Machine-learning estimates, not calculations

InGaZnO4 (P2/m), one Ta atom in place of a host In atom paired with the Y-on-In substitution at nearest-neighbour distance, an ordered alloy by surrogate HSE06 → binding energy evaluated at mid-gap 0.17 eV
litharge-type SnO, As substituting for Sn paired with the As-on-Sn substitution at nearest-neighbour distance by estimated HSE06 → binding energy (positive if they attract) (between neutral defects) 0.65 eV
4H-SiC, Si substituting for C paired with Pt substituting for C at nearest-neighbour distance by ML-HSE06 → binding energy (positive if they attract) (Pt_C(-2) + Si_C(0) → Pt_C–Si_C(-2)) 0.14 eV
rutile TiO2 (P42/mnm), Sn_Ti-C_i pair by ML-estimated HSE06 → complex binding energy, Sn_Ti(0) + C_i(0) → Sn_Ti–C_i(0) 0.01 eV
germanium, Pd on Ge's site next to Zr on Ge's site by ML-estimated HSE06 → neutral binding energy 0.5 eV
α-quartz SiO2, C at an O site next to interstitial O by estimated HSE06 → pair binding energy (C_O(+2) + O_i(0) → C_O–O_i(+2)) 5.16 eV
θ-Al2O3 (C2/m), Fe_Al-Na_Al complex by ML-HSE06 → reaction energy gain for Fe_Al(+1) + Na_Al(0) → Fe_Al–Na_Al(+1) 0.68 eV
monoclinic HfO2, one Ti atom in place of a host Hf atom in the first coordination shell of the P-on-Hf substitution by ML-predicted HSE06 → complex binding energy with E_F at the host's own trapped hole's level 0.48 eV
rock-salt MgO, Li on Mg's site next to interstitial Cu by ML-estimated HSE06 → binding energy at E_F = the conduction band's bottom -0.02 eV
bulk hexagonal BN, complex of C in place of one N atom and Mn substituting for B by ML-estimated HSE06 → energy lowering upon pairing, C_N(0) + Mn_B(+1) → C_N–Mn_B(+1) 2.21 eV
sphalerite (ZnS), Ag substituting for Zn as a nearest neighbour of substitutional As on the S site by ML-estimated HSE06 → complex binding energy for total charge -1 0.33 eV
bulk 2H-MoS2, vacancy of S next to interstitial Co by surrogate HSE06 → binding energy (positive if they attract) (between neutral defects) 1.65 eV
monoclinic ZrO2 (P21/c), Ba_Zr-Hf_Zr complex by ML-estimated HSE06 → binding energy for Ba_Zr(-2) + Hf_Zr(0) → Ba_Zr–Hf_Zr(-2) 0.03 eV
β-Si3N4, 1NN complex of the Si_N substitutional defect with the Na-on-Si substitution by surrogate HSE06 → binding energy (positive if they attract) (Na_Si(-1) + Si_N(+1) → Na_Si–Si_N(0)) 5.16 eV
wurtzite ZnO, 1NN complex of Be at a site normally held by Zn with a single Zn interstitial by surrogate HSE06 → binding energy associated with Be_Zn(0) + Zn_i(+2) → Be_Zn–Zn_i(+2) 0.86 eV
wurtzite AlN, first-neighbour pair formed by Mg substituting for Al and the Sc-on-Al substitution by ML-estimated HSE06 → binding energy (positive if they attract) (between neutral defects) 0.04 eV
wurtzite GaN, Mn_Ga substitution next to interstitial O by ML-HSE06 → energy gain upon Mn_Ga(+2) + O_i(0) → Mn_Ga–O_i(+2) 0.67 eV
HfZrO4 (Pc), Al occupying one Hf site directly beside Si at a site normally held by Zr, an ordered alloy by surrogate HSE06 → complex binding energy for total charge +1 0.59 eV
bulk 2H-WS2, complex of a Cl interstitial and an extra, interstitial Cr atom by ML-estimated HSE06 → charge-conserving binding energy for Cl_i(+1) + Cr_i(+1) → Cl_i–Cr_i(+2) 0.25 eV
ZnTe (F-43m), nearest-neighbour configuration of Ge at a site normally held by Zn and the Fe interstitial by estimated HSE06 → charge-conserving binding energy for Ge_Zn(+2) + Fe_i(+1) → Ge_Zn–Fe_i(+3) -0.6 eV
diamond cubic Si (Fd-3m), Sn on Si's site next to interstitial vanadium (V, which isn't a vacancy) by ML-predicted HSE06 hybrid DFT → binding energy (positive if they attract) (Sn_Si(0) + vanadium_i(+1) → Sn_Si–vanadium_i(+1)) 0.17 eV
diamond, complex of Au on the C sublattice and the P_C substitutional defect at nearest-neighbour separation by ML-predicted HSE06 → pair binding energy at total charge -1 3.04 eV
hexagonal La2O3, single Ag atom replacing La immediately neighbouring an interstitial N atom by ML-estimated HSE06 → binding energy (positive if they attract) (Ag_La(-2) + N_i(+1) → Ag_La–N_i(-1)) 1.02 eV
cubic BAs, complex of As replacing a B atom and Ca in place of one B atom by ML-estimated HSE06 → binding energy with pair and constituents neutral 1.32 eV